Surrogate-model predictions

At the estimated r2SCAN+rVV10 level, P63/mmc Dy(0001) on I-42d CaGeN2(110) (remark: this method failed a lab check: work of separation) shows an ideal work of separation (W_sep) of 2.5 J/m^2.
At the estimated r2SCAN+rVV10 level, P-3m1 La2O3(0001) on P63/mmc MoTe2(0001) shows an ideal work of separation (W_sep) of 0.4 J/m^2.
According to estimated r2SCAN+rVV10, Fm-3m Na2Se(110) on C2/c YNbO4(010) has an ideal work of separation (W_sep) of 0.4 J/m^2.
At the estimated r2SCAN+rVV10 level, C2/m Ta2Te3(20-1) on I4/mmm Mn2Au(103) shows an ideal work of separation (W_sep) of 1 J/m^2.
At the estimated r2SCAN+rVV10 level, P6/mmm YCu5(10-10) on Fm-3m Pb(111) shows an ideal work of separation (W_sep) of 1.8 J/m^2.
At the estimated r2SCAN+rVV10 level, Fd-3m LaNi2(100) on P63mc GaN(10-10) (remark: this method failed a lab check: work of separation) shows an ideal work of separation (W_sep) of 2.5 J/m^2.
According to estimated r2SCAN+rVV10, the Co2FeSi(100) [Fm-3m]/W2B(211) [I4/mcm] interface has an ideal work of separation (W_sep) of 5 J/m^2.
According to estimated r2SCAN+rVV10, the CuTe(001) [Pmmn]/TaC(100) [Fm-3m] interface has an ideal work of separation (W_sep) of 0.9 J/m^2.
At the estimated r2SCAN+rVV10 level, the Cu(100) [Fm-3m]/Sr3Sn2O7(100) [Cmcm] interface (remark: this method failed a lab check: work of separation) shows an ideal work of separation (W_sep) of 0.9 J/m^2.
According to estimated r2SCAN+rVV10, Pnma MoGe2(101) on Cmcm ZrGe2(010) has an ideal work of separation (W_sep) of 2.6 J/m^2.
At the estimated r2SCAN+rVV10 level, P4/mmm NbIr(100) on P63/mcm Hf5Ge3(10-11) shows an ideal work of separation (W_sep) of 4.9 J/m^2.
According to estimated r2SCAN+rVV10, P212121 BeO2H2(001) on I-42d CuPN2(101) has an ideal work of separation (W_sep) of 1.1 J/m^2.
According to estimated r2SCAN+rVV10, the Ti5Si3(10-10) [P63/mcm]/Cu2ZnGeS4(001) [I-42m] interface (remark: this method failed a lab check: work of separation) has an ideal work of separation (W_sep) of 2.9 J/m^2.
According to estimated r2SCAN+rVV10, the Co(110) [Fm-3m]/Y3Ge4(001) [Cmcm] interface has an ideal work of separation (W_sep) of 2.9 J/m^2.
According to estimated r2SCAN+rVV10, Fm-3m Li2O(111) on R-3m Ba3As2O8(01-15) has an ideal work of separation (W_sep) of 0.6 J/m^2.
At the estimated r2SCAN+rVV10 level, Rh(001) deposited on rock salt-type MgO(110) (remark: this method failed a lab check: a work of adhesion's change between two substrates) shows a separation work of 2.1 J/m^2.
At the estimated r2SCAN+rVV10 level, Pmn21 WTe2(001) on Pn-3m Cu2O(111) (remark: this method failed a lab check: work of separation) shows an ideal work of separation (W_sep) of 0.5 J/m^2.
At the estimated r2SCAN+rVV10 level, the Hf(10-10) [P63/mmc]/MgCN2(01-12) [R-3m] interface (remark: this method failed a lab check: work of separation) shows an ideal work of separation (W_sep) of 1.8 J/m^2.
According to estimated r2SCAN+rVV10, Im-3m Nb(110) on Fm-3m Pt(100) has an ideal work of separation (W_sep) of 6.5 J/m^2.
According to estimated r2SCAN+rVV10, the CsCuO(100) [Cmcm]/Al2O3(01-12) [R-3c] interface has an ideal work of separation (W_sep) of 1 J/m^2.
According to estimated r2SCAN+rVV10, the YZn(100) [Pm-3m]/FeS2(100) [Pa-3] interface (remark: this method failed a lab check: work of separation) has an ideal work of separation (W_sep) of 3 J/m^2.
At the estimated r2SCAN+rVV10 level, CuPd(110) deposited on ζ-Fe2N-type V2C(111) (remark: this method has passed no lab check, and failed one on pairs that react) shows a separation work of 3.5 J/m^2.
At the estimated r2SCAN+rVV10 level, the Bi(01-12) [R-3m]/AlTaO4(010) [Pbcn] interface (remark: this method failed a lab check: work of separation) shows an ideal work of separation (W_sep) of 0.5 J/m^2.
According to estimated r2SCAN+rVV10, the Sr(10-11) [P63/mmc]/ZnCN2(100) [I-42d] interface (remark: this method failed a lab check: work of separation) has an ideal work of separation (W_sep) of 1.2 J/m^2.